Neural-network predictions for real and hypothetical materials (not first-principles results):

* FeF2 (space group P42/mnm), (101) surface, from the bulk band edges: ML-hybrid DFT (HSE06) ionization potential 5.67 eV